Source of all values: a machine-learned model estimating the named method's output, not calculations or measurements. Some random noise has been added.

The binding energy (energy released when two neutral defects form a neutral pair) for one Zn atom in an interstitial position adjacent to the C_i defect in CeO2, according to estimated HSE06, is 3.0 eV.
Using estimated HSE06, we find that the binding energy for substitutional Si on the O site as a nearest neighbour of one Au atom in an interstitial position in wurtzite BeO (remark: all defects neutral) is about 2.0 eV.
The value we adopt for the estimated r2SCAN interface segregation energy (referenced to the dopant inside the semiconductor, negative if the best interface site attracts it) of interstitial Co where Sb meets SiGe(110) (remark: an idealized interface) is -1.10 eV.
In the estimated r2SCAN description of the Cr/SiGe(110) heterointerface hosting an interstitial F atom (remark: an idealized interface), the segregation energy (negative when the best interface site is more stable than a site inside the semiconductor) is -1.4 eV.
For reference, the estimated r2SCAN relaxed work of adhesion for the Sn(100)/MoN(0001) (δ-MoN structure) junction incorporating O at 2.6 atoms per nm² (remark: not checked against measurements) is about 1.1 J/m2.
In this work, the interface segregation energy (referenced to the dopant inside the semiconductor, negative if the best interface site attracts it) for Fe at an interstitial site located at the Si(111)/Pt2Sn3 boundary (remark: an idealized interface) at the estimated r2SCAN level is -1.5 eV.
In the case of a single Sb atom replacing S and a vacancy on the S sublattice in adjacent positions in the monolayer MoS2 lattice, the complex binding energy (sum of the two neutral formation energies minus that of the neutral pair) from estimated HSE06 is about 1.6 eV.
If you need the defect binding energy (pair and separate parts all uncharged, positive means bound) for a vacant As site in the first coordination shell of the W_B substitutional defect in zinc-blende BAs, estimated HSE06 gives 3.32 eV.
Applied to an overlayer of Co(0001) on rock salt-type TiN(110) with B at 1/4 monolayer coverage at the buried interface (remark: this method has passed no lab check, and failed one on pairs that react), estimated r2SCAN+rVV10 gives the relaxed film-substrate work of separation as about 3.7 J/m².
Next is interstitial Zr at the junction of HfGe2 and Si(001) (remark: an idealized interface), where estimated r2SCAN puts the segregation energy (final minus initial energy as the dopant leaves the semiconductor interior for the best interface site) at about -1.8 eV.
Using estimated HSE06, we find that the pair dissociation energy (energy needed to split the neutral pair into isolated neutral defects) for a single P atom replacing Si directly beside a single Pd atom replacing Si in SiGe, ordered as zinc blende (the real alloy is random) is 1.7 eV.
According to estimated r2SCAN+rVV10, the relaxed work of adhesion for Sn(100) bonded to V-ended cubic perovskite-type SrVO3(001) with Mg at a dose of 2.7e14 cm^-2 in between (remark: this method has passed no lab check, and failed one on pairs that react) equals about 0.90 J/m2.
Our estimated HSE06 estimate of the interstitial trapping energy (energy before capture minus energy after, neutral charge states throughout) for an extra Pt atom between lattice sites bound to the vacancy-dopant cluster Al2V in germanium is about 4.3 eV.
Our estimated HSE06 estimate of the pairwise binding energy for substitutional Ge directly beside substitutional S in silicon (remark: all defects neutral) is about 0.48 eV.
Estimated r2SCAN+rVV10 | Cd(0001) on litharge-type SnO(001) with 6.1e14 atoms/cm² of H between them (remark: this method failed a lab check: a work of adhesion's change between two substrates) | impurity-modified work of separation | 0.41 J/m²
